Surrogate-model predictions

* Sc2O3 (Ia-3), C migration by the interstitial mechanism, bixbyite, charge +2: surrogate r2SCAN migration barrier 1.87 eV